Fm-3m KI(110) on C2/m HgCdO2(100) / ML-r²SCAN+rVV10 (remark: this method failed a lab check) / work of interfacial separation 0.43 J/m2
Hf4MgRu2Zn (No. 166) / ML-r2SCAN meta-GGA / plasma frequency 2.90 eV
K3Ca2PaSe6 (Fmm2), (110) surface, from the bulk band edges / ML-HSE06 hybrid DFT / valence band maximum below the vacuum level 5.11 eV
Mg2TaO4 (No. 58) / ML-r2SCAN meta-GGA (remark: without LO-TO splitting) / highest-frequency Γ mode without LO–TO splitting 754 1/cm
Hf-Zr-Ta-Al-O glass (cation ratio Hf:Zr:Ta:Al = 44:34:13:9) / ML-r²SCAN with HSE06's shift (remark: a learned potential made the glass; this method failed a lab check) / estimated optical band gap E_g from the Tauc plot 5.03 eV
Ni6SiO8 (No. 225) / ML-r2SCAN meta-GGA / electronic part of the relative permittivity at the r²SCAN level 4.65
ScPt in contact with SiGe(110) / ML-r²SCAN with HSE06 band edges (remark: this method failed a lab check) / Φ_Bn 0.57 eV
TaTi6Cu4Ru5 (No. 123) / ML-r2SCAN meta-GGA / bulk modulus K 199 GPa
antimony(III) oxyfluoride (No. 4) / ML-r²SCAN and r²SCAN+rVV10 / ε_s 10.7
crystalline HfTiC2–a-HfO2 interface, with 2 interfacial O atoms per nm² / ML-r2SCAN meta-GGA (remark: a learned potential made the glass) / work of adhesion W_ad for rigid separation 3.90 J/m2
GaAsP (P fraction 0.375)/ZnMgSe (Zn fraction 0.125), (001) orientation, at the in-plane lattice constant of GaAs / ML-HSE06 with spin–orbit coupling (remark: this method failed a lab check) / barrier height for holes going from GaAs0.625P0.375 to Zn0.125Mg0.875Se 1.53 eV
Ba-doped TiO2 glass (20 cation % Ba) / ML-r²SCAN with HSE06's shift (remark: a learned potential made the glass; this method failed a lab check) / estimated optical band gap E_g from the Tauc plot 4.22 eV
BeIrPt3 (No. 63) / ML-r2SCAN meta-GGA / estimated energy gap 0.00 eV
monolayer PtTe2 on Nb2CS2 / ML-r²SCAN+rVV10 with HSE06 band edges (remark: this method failed a lab check) / Φ_Bn 1.02 eV
LiSbS2 (Fddd) / ML-r²SCAN+U / estimated energy gap 0.68 eV
P6/mmm LaZn5(11-21) on Pn-3m SiC2N4(100) / ML-r²SCAN+rVV10 (remark: this method failed a lab check) / work of interfacial separation 1.46 J/m2
TlMn2IrO6 (No. 87) / ML-r²SCAN+U / plasma frequency 1.64 eV
La5Se3 (No. 193), La vacancy diffusion, path: the easiest / ML-r²SCAN+rVV10 on a learned potential's paths / diffusion barrier 0.91 eV
C2/m CuAl(10-1) on Pna21 ZnSiN2(100) / ML-r²SCAN+rVV10 with HSE06 band edges (remark: this method failed a lab check) / Φ_Bn 2.30 eV
silver-silicon-sulfur glass (14 at.% Ag, 38 at.% Si and 48 at.% S) / ML-r²SCAN+rVV10 (remark: a learned potential made the glass) / formation energy per atom -0.30 eV per atom
amorphous Ge51As3Te34S12 / ML-HSE06 hybrid DFT (remark: a learned potential made the glass) / estimated E_gap (excl. tail states) 1.37 eV
Si25.2Al11.8O52.9N10.1 glass / ML-r2SCAN meta-GGA (remark: a learned potential made the glass) / static dielectric constant 5.68
Mn2Zn2NiF10 (No. 65) / ML-r²SCAN+U (remark: without LO-TO splitting) / highest-frequency Γ mode without LO–TO splitting 509 1/cm
iridium (No. 225), dilute Zr solute / ML-r2SCAN meta-GGA / solution energy relative to the elemental solute -2.32 eV
LaCu3O6 (No. 157), Cu vacancy diffusion, ion charge: 2, path: the easiest / ML-HSE06 on a learned potential's paths / diffusion barrier 1.43 eV
Y7C2NI12 (No. 2) / ML-r²SCAN+rVV10 / formation energy -1.52 eV per atom
HfGa3 on diamond(110) / ML-r2SCAN meta-GGA / γ_int 3.59 J/m2
Nb2PdZr6 (P6/mmm), (11-22) surface / ML-r2SCAN meta-GGA / WF 3.69 eV
Ba0.5Pb0.5Zr0.5Hf0.5O3/KTa0.25Nb0.75O3, (001) orientation, at the in-plane lattice constant of GdScO3 / an ML model of a dielectric-dependent hybrid with spin–orbit coupling (remark: this method failed a lab check) / barrier height for electrons going from Ba0.5Pb0.5Zr0.5Hf0.5O3 to KTa0.25Nb0.75O3 -1.62 eV
Ag8ZnAl2 (1 1 5) surface (No. 11) / ML-r2SCAN meta-GGA / surface energy γ 0.96 J/m2
Ni2B in contact with β-Ga2O3(010) / ML-r²SCAN with HSE06 band edges (remark: this method failed a lab check) / Φ_Bn 0.61 eV
Zr4Ag3 (0 0 1) surface (No. 139) / ML-r2SCAN meta-GGA / surface energy γ 1.26 J/m2